These notes report only estimates from a machine-learned model of what the named methods would give, not calculations or measurements. Some random noise has been added.

ML-HSE06 | Se occupying one O site immediately neighbouring one C atom in place of a host O atom in ZrO2 | association energy (energy released on pairing, with all species neutral) | about 1.53 eV
In the case of the Pt_i defect at the interface of Si(111) with an overlayer of Mo (bcc) (remark: an idealized interface), the interfacial segregation energy from ML-r2SCAN is -2.37 eV.
Checked the ML-r2SCAN interface segregation energy (lowest-energy interface site minus semiconductor bulk site) for the In_Ge substitutional defect at the Ge(110) face beneath a layer of Zr5Si3 (remark: an idealized interface) and got -1.08 eV.
In this work, the interfacial segregation energy (energy at the preferred interface site, taking the semiconductor interior as zero) for Mg on the Ge sublattice at the interface that Ge(111) forms with Na (bcc) (remark: an idealized interface) at the ML-r2SCAN level is about -0.51 eV.
Method: ML-HSE06; property: binding energy (cost of moving the two defects far apart, all species neutral); structure: SiGe, ordered as zinc blende (the real alloy is random) with an interstitial W atom sitting right next to the N-on-Si substitution; value: about 2.67 eV.
For reference, the ML-r2SCAN impurity-modified work of separation for NiAl(110) on rutile-type MgF2(100) with 0.46 ML of Si between them (remark: not checked against measurements) is about 0.12 J/m2.
Within ML-r2SCAN, the segregation energy (negative when the best interface site is more stable than a site inside the semiconductor) for the Nb/Si(001) interface with an interstitial Zr atom (remark: an idealized interface) comes to -1.7 eV.
Next is Pt(001) in contact with Y2Si2O7(110) (thortveitite structure) across an interface containing 0.60 ML of C (remark: this method failed a lab check: a work of adhesion's change between two substrates), where ML-r2SCAN+rVV10 puts the interfacial work of separation (both surfaces relaxed, impurity retained by the one that binds it more strongly) at 1.0 J/m2.
